According to ML-HSE, interstitial Ge in CdGeAs2 in I-42d (remark: further charges may be stable) has an ε(+1/0) − Ev of 0.51 eV.
According to ML-r²SCAN+rVV10, Rb9MgBi7Rh2 in P63/mmc has a formation energy from the elements of -0.39 eV/atom.